Approximate values from a learned model for materials that may not exist (not simulated directly):

1L-ZrSe3 contacted by NbS2 was studied in ML-r2SCAN+rVV10 with HSE06 band edges (remark: this method failed a lab check), where its Schottky barrier Φn equals 1.13 eV. amorphous Si47Na26Sr14Nb13 oxide was studied in ML-r2SCAN (remark: a learned potential made the glass), where its low-frequency dielectric constant equals 7.9. Within ML-r2SCAN+rVV10, an orthorhombic AuOSc3(100) slab (Pnma, #62) is found to have a specific surface energy of 1.84 J/m^2. Within ML-r2SCAN+rVV10, Sc2AsBi (P63/mmc) is found to have a B0 of 79 GPa. Within ML-r2SCAN, SrCd2Si2O7 (Pmn21) is found to have a me* of 0.44 mₑ. Within ML-r2SCAN, orthorhombic Co3Fe5Pt2V10 (Cmmm, #65) is found to have an ωp of 3.16 eV. F-43m SiGe(110) on a Fm-3m TiC(100) substrate was studied in ML-r2SCAN+rVV10 (remark: this method failed a lab check), where its interfacial work of separation equals 1.91 J/m^2. Within ML-HSE06, monoclinic ordered K0.5Rb0.5LiTe (C2/m, #12) is found to have an estimated VBM–CBM gap of 3.10 eV. Within ML-r2SCAN+rVV10, monoclinic Co2Gd10Sb9Sr (C2/m, #12) is found to have an estimated VBM–CBM gap of 0.00 eV. Within ML-r2SCAN+rVV10 with HSE06 band edges, an I4/mcm Nb5Si3(110)/I4/mmm Tb2O2Te(103) Schottky contact (remark: this method failed a lab check; 4f levels left out) is found to have a Schottky barrier Φn of 0.31 eV. YLuO3/SrZrO3 on SrZr0.5Sn0.5O3(001) was studied in an ML model of a dielectric-dependent hybrid+SOC (remark: this method failed a lab check), where its Ev(YLuO3) - Ev(SrZrO3) equals 0.94 eV. Within ML-r2SCAN+rVV10, a neutral S vacancy in ZrSeS (P-6m2) (S-rich) is found to have a ΔEf of 3.60 eV. Within ML-r2SCAN+rVV10 with HSE06 band edges, an As dopant on a S site in monoclinic MoS6W2 (P2/c, #13) (remark: further charges may be stable) is found to have a (0/1-) defect level above the top of the valence band of 0.10 eV. Within ML-r2SCAN, the (1-11) surface of Fe2Rh7Pt2 (P-1) is found to have a specific surface energy of 2.14 J/m^2. Within an ML model of the study of a defect (r2SCAN, against HSE06's band edges, with one trapped carrier's self-interaction removed), a Nb dopant on a Ga site in monoclinic GaKSe2 (C2/c, #15) (remark: further charges may be stable) is found to have a defect formation energy for a midgap Fermi level, minimized over the allowed atomic chemical potentials of 1.46 eV. Within ML-r2SCAN, quasi-harmonic to first order, Co2NiBe (P4/nmm) is found to have a r2SCAN-calculated average linear thermal expansivity at T = 300 K of 10.5 10⁻⁶/K.